1. tetragonal C1 La2 Os1 (P4/mbm), (100) surface plane: an ML model of the study of adsorption in HSE06 (starting from r2SCAN's structures) adsorption energy of CO by HSE06 -2.48 eV
2. orthorhombic Al3 Co1 Lu2 (Immm): ML-DFT-r2SCAN plasma frequency 2.66 eV
3. β-Al0.5In0.25Ga1.25O3/β-AlGa0.75In0.25O3, coherently strained to (001)-oriented β-Y2O3: an ML model of a dielectric-dependent hybrid + spin-orbit coupling (remark: this method failed a lab check) hole barrier from the first layer into the second 0.23 eV
4. amorphous Al–La–Hf–Si–O–N (28.3 at.% Al, 5.7 at.% La, 4.1 at.% Hf, 2.9 at.% Si, 47.2 at.% O and 11.8 at.% N): ML-DFT-r2SCAN (remark: a learned potential made the glass) static dielectric constant 12.4
5. P-3m1 La2O3(01-11) covered by Ibam V6Si5(011): ML-r2SCAN+rVV10 (remark: this method failed a lab check) work of separation 1.61 J/m²
6. monoclinic Cu1 Gd2 Sb1 (P21/m): ML-DFT-r2SCAN shear modulus 37.6 GPa
7. rhombohedral Ca1 Th1 (R-3m): ML-DFT-r2SCAN shear modulus 16.8 GPa
8. amorphous Si–Sc–Ba–O–N (24.9 at.% Si, 16.6 at.% Sc, 2.2 at.% Ba, 14.6 at.% O and 41.6 at.% N): ML-r2SCAN with HSE06's shift (remark: a learned potential made the glass; this method failed a lab check) predicted Tauc gap 3.86 eV
9. tetragonal Cr1 Hf1 N1 (P4/nmm): ML-DFT-r2SCAN predicted band gap 0.00 eV
10. Pd, dilute V solute: ML-DFT-r2SCAN heat of solution from its element -1.54 eV
11. monolayer SnS2 on PtTe2: ML-r2SCAN+rVV10 with HSE06 band edges (remark: this method failed a lab check) electron barrier 0.22 eV
12. amorphous Ti–Zn–O (23.1 at.% Ti, 15.4 at.% Zn and 61.5 at.% O): ML-r2SCAN with HSE06's shift (remark: a learned potential made the glass; this method failed a lab check) predicted Tauc gap 4.05 eV